Surrogate-model predictions

Sr (0001) [P6_3/mmc] with a HfMo2 (100) [Fd-3m] overlayer was studied in ML-r2SCAN+rVV10, where its work of separation per unit area equals 2.13 J m-2.
Within ML-r2SCAN+rVV10, NiGe (001) [Pnma] with a Ti2GaC (0001) [P6_3/mmc] overlayer is found to have a work of separation per unit area of 3.88 J m-2.
CaWO4 (112) [I4_1/a] with a KI (110) [Fm-3m] overlayer was studied in ML-r2SCAN+rVV10, where its work of separation per unit area equals 0.37 J m-2.
Pm-3m ScPt(110) on Ibam Ba2ZnAs2(010) was studied in ML-r2SCAN+rVV10 (remark: this method failed a lab check: work of separation), where its work of separation per unit area equals 0.94 J m-2.
Within ML-r2SCAN+rVV10, I4/mmm TiGa3(001) on R-3m RbHoSe2(10-14) (remark: this method failed a lab check: work of separation) is found to have a work of separation per unit area of 0.87 J m-2.
SrZrO3 (100) [Pm-3m] with a WC (10-10) [P-6m2] overlayer was studied in ML-r2SCAN+rVV10 (remark: this method failed a lab check: work of separation), where its work of separation per unit area equals 1.16 J m-2.
Within ML-r2SCAN+rVV10, InF3 (01-12) [R-3c] with a V3B2 (100) [P4/mbm] overlayer (remark: this method failed a lab check: work of separation) is found to have a work of separation per unit area of 2.39 J m-2.
Within ML-r2SCAN+rVV10, Zr2Ni (110) [I4/mcm] with a VIr3 (100) [Pm-3m] overlayer is found to have a work of separation per unit area of 5.53 J m-2.
Within ML-r2SCAN+rVV10, P-62m Pd2Ge(10-10) on I-42d MgGeP2(110) (remark: this method failed a lab check: work of separation) is found to have a work of separation per unit area of 1.91 J m-2.
PrN (100) [Fm-3m] with a ZrRh3 (110) [Pm-3m] overlayer was studied in ML-r2SCAN+rVV10 (remark: this method failed a lab check: work of separation), where its work of separation per unit area equals 2.68 J m-2.
Y3TaO7 (010) [C222_1] with an YB12 (100) [Fm-3m] overlayer was studied in ML-r2SCAN+rVV10 (remark: this method failed a lab check: work of separation), where its work of separation per unit area equals 1.51 J m-2.
Within ML-r2SCAN+rVV10, Y2C (0001) [R-3m] with a Nb3Sn (111) [Pm-3n] overlayer is found to have a work of separation per unit area of 2.41 J m-2.
Within ML-r2SCAN+rVV10, Ag2BaGeS4 (001) [I-42m] with a NiMnSb (100) [F-43m] overlayer (remark: this method failed a lab check: work of separation) is found to have a work of separation per unit area of 1.5 J m-2.
Within ML-r2SCAN+rVV10, Pd3Te2 (010) [Cmcm] with an YCu5 (10-10) [P6/mmm] overlayer is found to have a work of separation per unit area of 2.83 J m-2.
CuRhO2 (01-12) [R-3m] with a MgO (100) [Fm-3m] overlayer was studied in ML-r2SCAN+rVV10, where its work of separation per unit area equals 2.08 J m-2.
Within ML-r2SCAN+rVV10, P63/mmc Tc(10-10) on F-43m CdS(110) (remark: this method failed a lab check: work of separation) is found to have a work of separation per unit area of 2.01 J m-2.